Values estimated by a neural network for real and hypothetical materials (not calculations)

| Formula | Space group | Case | Functional | Remark | Result |
|---|---|---|---|---|---|
| MoSr$_{2}$O$_{4}$ | Cmce | - | ML-PBEsol+U | without LO-TO splitting | highest phonon wavenumber at q = 0 (without LO–TO splitting) 738 cm⁻¹ |
| amorphous In$_{2}$O$_{3}$-MgO-SnO$_{2}$-SiO$_{2}$ (25.8 mol% In$_{2}$O$_{3}$, 20.1 mol% SnO$_{2}$ and 3.8 mol% SiO$_{2}$, balance MgO) | - | - | ML-r²SCAN+rVV10 | a learned potential made the glass | gravimetric density 5.5 g cm⁻³ |
| GaScLu$_{2}$O$_{6}$ | P2$_{1}$/c | H$_{\mathrm{i}}$, in the growth that favours it most | ML-r²SCAN with HSE06 band edges | further charges may be stable | defect formation energy E^f for a mid-gap Fermi level 1.6 eV |
| VTaBr$_{5}$F$_{5}$ | P$\bar{1}$ | - | ML-r²SCAN+rVV10 | - | CBM effective mass 6 m₀ |
| MgCs$_{2}$F$_{4}$ (010) | Pbam | from the bulk band edges | ML-r²SCAN | - | IP 6.1 eV |
| GaPt$_{4}$Y$_{2}$Ge (01$\bar{1}$3) | P$\bar{3}$m1 | - | ML-PBEsol | - | work function φ 3.9 eV |
| Au$_{3}$In$_{3}$ScDy | P4/mmm | - | ML-r²SCAN | - | plasma frequency ω$_{p}$ 5.0 eV |
| amorphous S$_{56}$Te$_{31}$Sb$_{13}$ | - | - | an ML model of a learned potential | - | specific mass 4.2 g cm⁻³ |